Estimated by a model fitted to DFT

## Fm-3m Pb(100) on Immm LiC(101)
estimated r2SCAN+rVV10 results
remark: this method failed a lab check: work of separation
W_sep: 0.36 J m-2

## P-43m Cu3NbSe4(100) on P4mm BaTiO3(100)
estimated r2SCAN+rVV10 results
W_sep: 0.94 J m-2